None of the values below was calculated or measured; each is a machine-learned estimate of what the named method would yield. Some random noise has been added.

Q: What is the ML-estimated DFT (r2SCAN) interfacial segregation energy (energy at the preferred interface site, taking the semiconductor interior as zero) for an interface between W and Si (100) containing an interstitial Co atom (remark: an idealized interface)? A: -2.21 eV.
Estimated best-site segregation energy (interface minus semiconductor interior) for a substitutional Al atom at the plane of contact between CaGe (CrB type) and Si (110) (remark: an idealized interface) (ML-estimated DFT (r2SCAN)): -1.1 eV.
For an extra H atom between lattice sites at the Ge (100) face beneath a layer of PdGe (remark: an idealized interface), ML-estimated DFT (r2SCAN) gives the segregation energy as about -0.9 eV.
For a single Zr interstitial where Ca5Si3 meets Ge (111) (remark: an idealized interface), ML-estimated DFT (r2SCAN) gives the solute segregation energy (energy with the dopant at its preferred interface site less that with it in the semiconductor) as about -1.7 eV.
Within ML-estimated DFT (r2SCAN), the segregation energy per dopant atom for a single S atom replacing Ge at the Ge (111) face beneath a layer of Ir2Si (remark: an idealized interface) comes to -1.86 eV.
In the case of substitutional Bi at the junction of a-Zr0.6Tm0.4O1.54N0.17 and Si (100) (remark: an idealized interface; a learned potential made the glass), the minimum segregation energy (interface minus semiconductor interior, at the most favourable site) from ML-estimated DFT (r2SCAN) is -1.2 eV.
Here the segregation energy for the CoAl/Si (100) interface with Te at a site normally held by Si (remark: an idealized interface) is given by ML-estimated DFT (r2SCAN) as -1.1 eV.
Based on ML-estimated DFT (r2SCAN), the interface segregation energy (lowest-energy interface site minus semiconductor bulk site) for one Zn atom in place of a host Si atom at the Si3Ge (001) face beneath a layer of a-Y2Zr2O7 (remark: an idealized interface; a learned potential made the glass) is estimated at -0.9 eV.
For the RhGe (MnP type)/Si (100) interface with interstitial Li (remark: an idealized interface), we find the ML-estimated DFT (r2SCAN) segregation energy (best interface site versus semiconductor bulk, negative values favour pile-up) to be -0.8 eV.
ML-estimated DFT (r2SCAN) puts the dopant segregation energy for one Cu atom in an interstitial position at the buried interface of MoSi2 (MoSi2 type)-covered Ge (100) (remark: an idealized interface) at -1.6 eV.
Within the ML-estimated DFT (r2SCAN) approximation, the dopant segregation energy (best interface site relative to the semiconductor interior, negative if the interface is preferred) for Cl at an interstitial site at the plane of contact between Ta2B and Si (100) (remark: an idealized interface) takes the value about -2.7 eV.
With the ML-estimated DFT (r2SCAN) functional, the segregation energy (negative when the best interface site is more stable than a site inside the semiconductor) for Ga on the Si sublattice where CuS2 meets Si (100) (remark: an idealized interface) works out to about -0.99 eV.
The predicted segregation energy (minimum dopant energy over interface sites minus its energy within the semiconductor) for Be on a host lattice site at the interface that SiGe (110) forms with HfN (remark: an idealized interface), using ML-estimated DFT (r2SCAN), is about 0.0 eV.
ML-estimated DFT (r2SCAN) puts the best-site segregation energy for an interstitial Co atom at the interface of Si (100) with an overlayer of K (remark: an idealized interface) at -0.71 eV.
Based on ML-estimated DFT (r2SCAN), the segregation energy (energy change on moving the dopant from inside the semiconductor to its most stable interface site) for interstitial Au at the Si (110) face beneath a layer of HfMo2 (remark: an idealized interface) is estimated at -3.4 eV.
For reference, the ML-estimated DFT (r2SCAN) solute segregation energy (energy with the dopant at its preferred interface site less that with it in the semiconductor) for a single Mo interstitial at the interface of Zr5Ge3 on Si (111) (remark: an idealized interface) is -3.1 eV.
Note that the ML-estimated DFT (r2SCAN) dopant segregation energy (best interface site relative to the semiconductor interior, negative if the interface is preferred) for Zn at an interstitial site at the plane of contact between Ru2Si (Co2Si type) and SiGe (110) (remark: an idealized interface) is about -2.0 eV.
